ML-r2SCAN with hybrid band edges predicts that the Si$_{0.7}$Zr$_{0.3}$O$_{1.45}$N$_{0.36}$/Si$_3$Ge insulator-semiconductor interface (remark: a learned potential made the glass; this method failed a lab check) has a conduction band offset (CBO, barrier for electrons) of 2.04 eV.